{"formula": "crystalline Ru3W on amorphous HfSiO4 with 2 O/nm² between them", "xc": "ML-DFT-r2SCAN", "remark": "a learned potential made the glass; this method failed a lab check", "gate electrode EWF [eV]": 4.76}
{"formula": "Ta3Sb/a-ZrO2 interface, with 7 interfacial O atoms per nm²", "xc": "ML-DFT-r2SCAN", "remark": "a learned potential made the glass; this method failed a lab check", "gate electrode EWF [eV]": 4.11}
{"formula": "(105)-oriented tetragonal Nb2W surface", "sg": "#139", "xc": "ML-DFT-r2SCAN", "E_surf [J/m²]": 2.82}
{"formula": "Cu6SnWS8", "sg": "F-43m", "case": "(100) surface, from the bulk band edges", "xc": "ML-DFT-HSE06", "E_vac − E_VBM [eV]": 5.33}
{"formula": "amorphous Si67Ge16B9Zr8 oxide", "xc": "ML-r²SCAN+rVV10", "remark": "a learned potential made the glass", "density [g/cm3]": 2.62}
{"formula": "Ca2(PO4)Cl", "sg": "Pna21", "xc": "ML-DFT-HSE06", "predicted electronic band gap [eV]": 7.01}
{"formula": "Ba3P4(010) (Fdd2)/AlInAs2(100) (P-4m2) [zincblende (110)] heterostructure, fit 2", "xc": "ML-r²SCAN+rVV10 with HSE06 band edges", "Ev(Ba3P4) - Ev(AlInAs2) [eV]": 0.34}
{"formula": "GaAs0.0625Sb0.9375/In0.5Al0.5As0.3125Sb0.6875 on GaSb(001)", "xc": "ML-HSE06 with spin–orbit coupling", "remark": "this method failed a lab check", "Ev(GaAs0.0625Sb0.9375) - Ev(In0.5Al0.5As0.3125Sb0.6875) [eV]": 0.29}
{"formula": "monoclinic GeOSe", "sg": "#14", "xc": "ML-r²SCAN and r²SCAN+rVV10", "low-frequency dielectric constant": 7.0}
{"formula": "trigonal Ta2CuAgIn2", "sg": "#156", "xc": "ML-DFT-HSE06", "predicted electronic band gap [eV]": 0.00}
{"formula": "orthorhombic Mn (manganese metal)", "sg": "#64", "case": "single tin impurity atom", "xc": "ML-r²SCAN+rVV10", "enthalpy of solution from the pure element [eV]": -0.05}
{"formula": "Ba5Co", "sg": "C2/m", "xc": "ML-DFT-r2SCAN", "G-modulus [GPa]": 5.9}